{"compound": "amorphous SiO2/HfO2 gate stack with 75% Lu–25% Pr oxide dipole layer", "method": "ML-r2SCAN", "remark": "a learned potential made the glass; this method failed a lab check; the HfO2 is largely crystalline", "threshold voltage shift [V]": -0.34}
{"compound": "amorphous SiO2/HfO2 gate stack with 75% La–25% Bi oxide dipole layer", "method": "ML-r2SCAN", "remark": "a learned potential made the glass; this method failed a lab check; the HfO2 is largely crystalline", "threshold voltage shift [V]": -0.71}
{"compound": "amorphous SiO2/HfO2 interface with 3.6×10¹⁴ radium atoms per cm² added as an oxide layer", "method": "ML-r2SCAN", "remark": "a learned potential made the glass; this method failed a lab check; the HfO2 is largely crystalline", "threshold voltage shift [V]": -1.12}
{"compound": "amorphous SiO2/HfO2 gate stack with 75% Dy–25% Ac oxide dipole layer", "method": "ML-r2SCAN", "remark": "a learned potential made the glass; this method failed a lab check; the HfO2 is largely crystalline", "threshold voltage shift [V]": -0.45}
{"compound": "amorphous SiO2/HfO2 gate stack with 50% Gd–50% Tm oxide dipole layer", "method": "ML-r2SCAN", "remark": "a learned potential made the glass; this method failed a lab check; the HfO2 is largely crystalline", "threshold voltage shift [V]": -0.35}
{"compound": "amorphous SiO2/HfO2 gate stack with 50% Sr–50% Zr oxide dipole layer", "method": "ML-r2SCAN", "remark": "a learned potential made the glass; this method failed a lab check; the HfO2 is largely crystalline", "threshold voltage shift [V]": -0.69}
{"compound": "amorphous SiO2/HfO2 gate stack with 50% B–50% Lu oxide dipole layer", "method": "ML-r2SCAN", "remark": "a learned potential made the glass; this method failed a lab check; the HfO2 is largely crystalline", "threshold voltage shift [V]": -0.19}
{"compound": "amorphous SiO2/HfO2 gate stack with 75% Mo–25% Nd oxide dipole layer", "method": "ML-r2SCAN", "remark": "a learned potential made the glass; this method failed a lab check; the HfO2 is largely crystalline", "threshold voltage shift [V]": -0.34}
{"compound": "amorphous SiO2/HfO2 gate stack with 50% Te–50% Ti oxide dipole layer", "method": "ML-r2SCAN", "remark": "a learned potential made the glass; this method failed a lab check; the HfO2 is largely crystalline", "threshold voltage shift [V]": -0.60}
{"compound": "amorphous SiO2/HfO2 with an oxide layer of 50% C and 50% V", "method": "ML-r2SCAN", "remark": "a learned potential made the glass; this method failed a lab check; the HfO2 is largely crystalline", "threshold voltage shift [V]": -0.36}
{"compound": "amorphous SiO2/HfO2 gate stack with 75% Nb–25% Th oxide dipole layer", "method": "ML-r2SCAN", "remark": "a learned potential made the glass; this method failed a lab check; the HfO2 is largely crystalline", "threshold voltage shift [V]": -0.20}
{"compound": "amorphous SiO2/HfO2 with an oxide layer of 50% La and 50% C, at 3.6×10¹⁴ cations/cm²", "method": "ML-r2SCAN", "remark": "a learned potential made the glass; this method failed a lab check; the HfO2 is largely crystalline", "threshold voltage shift [V]": -0.59}
{"compound": "amorphous SiO2/HfO2 gate stack with 50% Mg–50% Sm oxide dipole layer", "method": "ML-r2SCAN", "remark": "a learned potential made the glass; this method failed a lab check; the HfO2 is largely crystalline", "threshold voltage shift [V]": -0.43}
{"compound": "amorphous SiO2/HfO2 gate stack with 50% Cs–50% Ta oxide dipole layer", "method": "ML-r2SCAN", "remark": "a learned potential made the glass; this method failed a lab check; the HfO2 is largely crystalline", "threshold voltage shift [V]": -1.19}
{"compound": "amorphous SiO2/HfO2 gate stack with 50% Al–50% V oxide dipole layer", "method": "ML-r2SCAN", "remark": "a learned potential made the glass; this method failed a lab check; the HfO2 is largely crystalline", "threshold voltage shift [V]": 0.03}
{"compound": "amorphous SiO2/HfO2 with an oxide layer of 50% Be and 50% V", "method": "ML-r2SCAN", "remark": "a learned potential made the glass; this method failed a lab check; the HfO2 is largely crystalline", "threshold voltage shift [V]": -0.01}
{"compound": "amorphous SiO2/HfO2 with an oxide layer of 75% Sn and 25% Tm", "method": "ML-r2SCAN", "remark": "a learned potential made the glass; this method failed a lab check; the HfO2 is largely crystalline", "threshold voltage shift [V]": -0.07}
{"compound": "amorphous SiO2/HfO2 gate stack with 75% Cs–25% Sr oxide dipole layer", "method": "ML-r2SCAN", "remark": "a learned potential made the glass; this method failed a lab check; the HfO2 is largely crystalline", "threshold voltage shift [V]": -2.06}
{"compound": "amorphous SiO2/HfO2 interface with 10.9×10¹⁴ germanium atoms per cm² added as an oxide layer", "method": "ML-r2SCAN", "remark": "a learned potential made the glass; this method failed a lab check; the HfO2 is largely crystalline", "threshold voltage shift [V]": -0.06}
{"compound": "amorphous SiO2/HfO2 gate stack with 75% Sc–25% Sr oxide dipole layer", "method": "ML-r2SCAN", "remark": "a learned potential made the glass; this method failed a lab check; the HfO2 is largely crystalline", "threshold voltage shift [V]": -0.45}
{"compound": "amorphous SiO2/HfO2 gate stack with 50% Ba–50% Ge oxide dipole layer", "method": "ML-r2SCAN", "remark": "a learned potential made the glass; this method failed a lab check; the HfO2 is largely crystalline", "threshold voltage shift [V]": -0.80}
{"compound": "amorphous SiO2/HfO2 stack with a layer of samarium oxide", "method": "ML-r2SCAN", "remark": "a learned potential made the glass; this method failed a lab check; the HfO2 is largely crystalline", "threshold voltage shift [V]": -0.49}
{"compound": "amorphous SiO2/HfO2 gate stack with 75% Ac–25% Ce oxide dipole layer", "method": "ML-r2SCAN", "remark": "a learned potential made the glass; this method failed a lab check; the HfO2 is largely crystalline", "threshold voltage shift [V]": -0.56}
{"compound": "a-SiO2/a-HfO2 heterostructure with a ternary oxide interlayer of 50 cation% La and 50 cation% Li at a cation sheet density of 3.6×10¹⁴ cm⁻²", "method": "ML-r2SCAN", "remark": "a learned potential made the glass; this method failed a lab check; the HfO2 is largely crystalline", "threshold voltage shift [V]": -0.79}